1. CuAlGeS₄ (I4̄, no. 82): ML-r²SCAN+rVV10 estimated E_g 2.00 eV
2. Sn₅Sb₃P₂Se₁₀I₅ (P321, no. 150): ML-r2SCAN estimated E_g 1.04 eV
3. PdPt5Zn2 (Pbam), (100) surface: ML-RPBE energy of nitrogen adsorption with the revised Perdew–Burke–Ernzerhof (RPBE) functional 0.77 eV
4. HfSiO₄–crystalline TaN interface, with 2 interfacial O atoms per nm²: ML-r2SCAN (remark: a learned potential made the glass; this method failed a lab check) Φ_m,eff 5.45 eV
5. β-Al0.5In0.25Ga1.25O3/β-Al0.5In0.5GaO3 on β-Ga2O3(−201): an ML model of a dielectric-dependent hybrid with spin–orbit coupling (remark: this method failed a lab check) valence band step from β-Al₀.₅In₀.₅GaO₃ to β-Al₀.₅In₀.₂₅Ga₁.₂₅O₃ -0.26 eV
6. Ba₂La₄In₂Cu₂IrO₁₆ (P2₁, no. 4): ML-r2SCAN formation energy -2.45 eV per atom
7. Si₂AgGeO₆ (P1̄, no. 2): ML-HSE06 high-frequency relative permittivity 3.04
8. glassy germanium-antimony-tellurium-selenium (7 at.% Ge, 10 at.% Sb, 8 at.% Te and 75 at.% Se): ML-r²SCAN+D3 (remark: a learned potential made the glass) estimated electronic gap not counting tail states 1.32 eV
9. Fm3̄m Li₂O(111) covered by F4̄3m CdSe(110): ML-r²SCAN+rVV10 with HSE06 band edges valence band step from Li₂O to CdSe 0.21 eV
10. Sr2ScTaO6 (C2/m): ML-HSE06 high-frequency relative permittivity 4.05
11. bilayer MoZnTeO₆: ML-r²SCAN+rVV10 (remark: this method failed a lab check) work of separation W_sep 0.539 J/m²
12. Bi6WO12 (R-3): ML-r2SCAN G-modulus 30.1 GPa